Estimates for ideal, clean interfaces

Calculations on Pm-3m MgPd(110) on Pm-3m ScPt(111) with ML-r²SCAN+rVV10 yield a work of separation W_sep of 2.53 J m⁻².
With ML-r²SCAN+rVV10, we obtain for CoAl(110) on Pb-ended PbTiO3(100) (tetragonal perovskite structure) (remark: this method failed a lab check: a work of adhesion's change between two substrates) a work of separation W_sep of 1.32 J m⁻².
Calculations on Ag2GeO3(001) on Na2HgO2(001) with ML-r²SCAN+rVV10 yield a work of separation W_sep of 0.65 J m⁻².
With ML-r²SCAN+rVV10, we obtain for R-3m Bi4Se3(0001) on P63/mmc Re(0001) a work of separation W_sep of 1.97 J m⁻².